* Ba3ZrGe2 [Pnma], barium vacancy (Va_Ba) diffusion, path: the easiest: ML-r2SCAN on a learned potential's paths migration barrier Em 0.54 eV